# Surrogate-model predictions for real and hypothetical materials

| Compound | Functional | Remark | Effective workfunction Φ$_{eff}$ [eV] |
|---|---|---|---|
| amorphous SiO$_{2}$ with a Ca$_{3}$Co metal gate | ML-DFT (r2SCAN) | a learned potential made the glass; this method failed a lab check | 2.96 |
| Po3Ca on amorphous ZrO2 | ML-DFT (r2SCAN) | a learned potential made the glass; this method failed a lab check | 4.00 |
| crystalline Ir3Tc on amorphous ZrO2 with 4.5 O/nm² between them | ML-DFT (r2SCAN) | a learned potential made the glass; this method failed a lab check | 5.24 |
| Re3Pt on amorphous SiO2 | ML-DFT (r2SCAN) | a learned potential made the glass; this method failed a lab check | 4.55 |
| amorphous SiO$_{2}$ with a crystalline MoTiN$_{2}$ metal gate | ML-DFT (r2SCAN) | a learned potential made the glass; this method failed a lab check | 3.60 |
| amorphous Al$_{2}$O$_{3}$ with a crystalline LaRhN$_{2}$ metal gate | ML-DFT (r2SCAN) | a learned potential made the glass; this method failed a lab check | 3.70 |
| amorphous HfSiO$_{4}$ with a SnV metal gate | ML-DFT (r2SCAN) | a learned potential made the glass; this method failed a lab check | 4.53 |
| largely disordered Pt3Sr on amorphous ZrO2 | ML-DFT (r2SCAN) | a learned potential made the glass; this method failed a lab check | 4.21 |
| Hf3Sc on amorphous HfO2 | ML-DFT (r2SCAN) | a learned potential made the glass; this method failed a lab check | 3.43 |
| WPt on amorphous Al2O3 | ML-DFT (r2SCAN) | a learned potential made the glass; this method failed a lab check | 4.75 |
| amorphous Al$_{2}$O$_{3}$ with an Ir$_{3}$Mg metal gate, interfacial oxygen 4.5 nm⁻² | ML-DFT (r2SCAN) | a learned potential made the glass; this method failed a lab check | 4.66 |
| Hf3Ru on amorphous Al2O3 with 7 O/nm² between them | ML-DFT (r2SCAN) | a learned potential made the glass; this method failed a lab check | 3.56 |
| amorphous HfO$_{2}$ with a crystalline Ti$_{3}$Hf metal gate | ML-DFT (r2SCAN) | a learned potential made the glass; this method failed a lab check | 3.59 |
| amorphous Al$_{2}$O$_{3}$ with a crystalline NbAuC$_{2}$ metal gate, interfacial oxygen 2 nm⁻² | ML-DFT (r2SCAN) | a learned potential made the glass; this method failed a lab check | 4.36 |
| CTa on amorphous HfO2 | ML-DFT (r2SCAN) | a learned potential made the glass; this method failed a lab check | 3.91 |
| GaLa on amorphous ZrO2 with 4.5 O/nm² between them | ML-DFT (r2SCAN) | a learned potential made the glass; this method failed a lab check | 3.52 |
| amorphous ZrO$_{2}$ with a crystalline MoYN$_{2}$ metal gate | ML-DFT (r2SCAN) | a learned potential made the glass; this method failed a lab check | 3.54 |
| Au3Hf on amorphous HfO2 with 7 O/nm² between them | ML-DFT (r2SCAN) | a learned potential made the glass; this method failed a lab check | 4.79 |
| amorphous ZrO$_{2}$ with a crystalline NbScN$_{2}$ metal gate | ML-DFT (r2SCAN) | a learned potential made the glass; this method failed a lab check | 3.59 |
| amorphous ZrO$_{2}$ with a Ni$_{3}$In metal gate | ML-DFT (r2SCAN) | a learned potential made the glass; this method failed a lab check | 4.12 |
| amorphous Al$_{2}$O$_{3}$ with a crystalline Ti$_{3}$ScN$_{4}$ metal gate | ML-DFT (r2SCAN) | a learned potential made the glass; this method failed a lab check | 3.36 |
| W3Y on amorphous HfO2 with 2 O/nm² between them | ML-DFT (r2SCAN) | a learned potential made the glass; this method failed a lab check | 3.49 |
| amorphous ZrO$_{2}$ with a largely disordered Pt$_{3}$Zr metal gate | ML-DFT (r2SCAN) | a learned potential made the glass; this method failed a lab check | 4.28 |
| Sc3Bi on amorphous ZrO2 | ML-DFT (r2SCAN) | a learned potential made the glass; this method failed a lab check | 3.55 |
| Cr3Mg on amorphous HfO2 with 2 O/nm² between them | ML-DFT (r2SCAN) | a learned potential made the glass; this method failed a lab check | 3.55 |
| crystalline Rh3Nb on amorphous ZrO2 | ML-DFT (r2SCAN) | a learned potential made the glass; this method failed a lab check | 4.34 |
| amorphous HfO$_{2}$ with an OsTa metal gate, interfacial oxygen 4.5 nm⁻² | ML-DFT (r2SCAN) | a learned potential made the glass; this method failed a lab check | 4.31 |
| crystalline Ti3Zn on amorphous Al2O3 with 2 O/nm² between them | ML-DFT (r2SCAN) | a learned potential made the glass; this method failed a lab check | 3.75 |
| amorphous ZrO$_{2}$ with a Ba$_{3}$Ir metal gate | ML-DFT (r2SCAN) | a learned potential made the glass; this method failed a lab check | 3.53 |
| amorphous HfO$_{2}$ with a crystalline V$_{3}$Pt metal gate, interfacial oxygen 2 nm⁻² | ML-DFT (r2SCAN) | a learned potential made the glass; this method failed a lab check | 4.00 |
| amorphous HfO$_{2}$ with an AuCu metal gate | ML-DFT (r2SCAN) | a learned potential made the glass; this method failed a lab check | 4.43 |
| amorphous HfO$_{2}$ with a crystalline Ru$_{3}$Cr metal gate, interfacial oxygen 2 nm⁻² | ML-DFT (r2SCAN) | a learned potential made the glass; this method failed a lab check | 4.49 |